Calculated results with some random noise added

[approximate DFT-HSE06] monoclinic hafnium oxide, C_{O}–S_{O} pair (remark: the host may rearrange around C_O–S_O(+8); C_O–S_O(+8) may not be converged; C_O–S_O(+6) may not be converged; a level of C_O–S_O may be missing): (+6/+8) transition level above the valence band = 0.48 eV
[approximate DFT-HSE06] beta-Si3N4 [P63/m], Si vacancy (remark: v_Si can rearrange into a lower defect): (-2/-1) double acceptor level above the valence band = 1.77 eV
[approximate DFT-HSE06] rhombohedral lanthanum aluminate [R-3c], Ca_{La} defect: (0/+1) donor level below the conduction band = 5.44 eV
[approximate DFT-HSE06] monoclinic gallium oxide, Ca_{Ga}–V_{Ga} pair (remark: Ca_Ga–v_Ga(0) can rearrange into a lower defect; Ca_Ga–v_Ga can rearrange into a lower defect; v_Ga can rearrange into a lower defect): binding energy of the complex (neutral defects, isolated defects minus complex) = 2.8 eV
[approximate DFT-HSE06] alpha-SnO [P4/nmm], In on Sn's site next to In on Sn's site: (-2/-1) double acceptor level above the valence band = 0.58 eV
[approximate DFT-HSE06] HfZrO4 [Pc], Ta on Hf's site next to interstitial O, an ordered alloy (remark: the host may rearrange around Ta_Hf–O_i(-4); some electrons of Ta_Hf–O_i(-4) may be the host's own; the host may rearrange around Ta_Hf–O_i(-7); Ta_Hf–O_i(-7) may not be converged; some electrons of Ta_Hf–O_i(-7) may be the host's own): (-7/-4) transition level above the valence band = 5.26 eV
[approximate DFT-HSE06] bixbyite indium oxide, V_{In}–H_{i} pair (remark: the host may rearrange around v_In–H_i(+1)): binding energy of the complex ((V_{In}-H_{i})[+1] formed from V_{In}[0] + H_{i}[+1], isolated defects minus complex) = 0.97 eV
[approximate DFT-HSE06] GaAs (gallium arsenide), Cu_{Ga}–Zn_{Ga} pair: binding energy of the complex (neutral defects, isolated defects minus complex) = -0.35 eV
[approximate DFT-HSE06] GaN (gallium nitride), C_{Ga}–S_{N} pair: binding energy of the complex ((C_{Ga}-S_{N})[+1] formed from C_{Ga}[+1] + S_{N}[+1] + e⁻, isolated defects minus complex) = 1.06 eV
[approximate DFT-HSE06] θ-alumina, Hf_{Al}–V_{O} pair: binding energy of the complex (n-type limit, E_F = E_c, isolated defects minus complex) = 1.25 eV
[approximate DFT-HSE06] GaP (gallium phosphide), O_{P}–O_{P} pair (remark: the host may rearrange around O_P–O_P(0)): (-2/0) transition level above the valence band = 2.16 eV
[approximate DFT-HSE06] monoclinic zirconia, Al_{Zr}–La_{Zr} pair (remark: the host may rearrange around Al_Zr–La_Zr(0)): (-2/0) transition level above the valence band = 1.91 eV
[approximate DFT-r2SCAN] InP (indium phosphide), interstitial ruthenium (Ru_{i}) diffusion, q = +1, unpaired electrons: 3 (remark: The search reached its limit of time before it had tried every likely hop, so a lower path is likelier than usual): energy barrier for three-dimensional migration = 0.75 eV
[approximate DFT-HSE06] Ge (germanium), Al_{Ge}–O_{i} pair: binding energy of the complex ((Al_{Ge}-O_{i})[-1] formed from Al_{Ge}[-1] + O_{i}[0], isolated defects minus complex) = 0.78 eV
[approximate DFT-HSE06] ZnSe (zinc selenide), In_{Zn}–V_{Zn} pair: (-1/0) acceptor level above the valence band = 0.23 eV
[approximate DFT-HSE06] bixbyite scandium oxide, vacancy-assisted diffusion of substitutional beryllium on scandium sites, q = -4 (remark: The guest and the vacancy have formal charges of one sign, so they may repel, and be kept together only by the definition): energy barrier for three-dimensional migration = 2.05 eV